* triclinic Tl2SiS3 in P-1, Mg dopant on a Tl site: ML-r2SCAN+rVV10 with HSE06 band edges (remark: further charges may be stable) (−/0) CTL above the VBM 2.38 eV